Estimates, from a fitted model

ML-estimated bandgap [eV]:
Cu1.9Na0.1SO5 = 2.52
BaZn2N2 = 1.42
Ni2Li7O6 = 1.67
Sn0.15Ge0.85Sb2Te4 = 0.39
Sn2NaSbS6 = 1.82
In1.48Ga0.52HgSe4 (space group I-4) = 1.57
Ag3SbS4 = 1.47
Ba3S4 = 2.55
Mg4CdTe4Se = 2.72
Cu4HfO4Br4 = 1.90
Ge0.3Sn2.7TeS6 = 1.95
Li2SrGe0.4Si0.6S4 = 3.92
CuFe0.6Cr0.4O2 = 1.80
Ba0.8Ca0.2Ga2Sb2 = 0.38
Sn3AsIO4 = 2.09
Co0.1Zn0.9CdS2 = 2.81
NaYb0.5Cr0.5Se2 = 1.22
OsSeO = 0.99
CuSr2O2F2 (space group I4/mmm) = 2.12
Pd2BeSe3 = 1.07
GaZnEu3S7 (space group P63) = 1.86
Hf0.3O2Zr0.7 = 5.13
Cd3Al2Mg8Te10S4 = 2.64
Lu2Ba4S5Te2 = 2.31